InMg3Pd [P2_1/m]
functional: ML-r2SCAN meta-GGA
estimated band gap Eg: 0.0 eV

K6H2Cl3F [C2/m]
functional: ML-r2SCAN+rVV10
estimated band gap Eg: 4.6 eV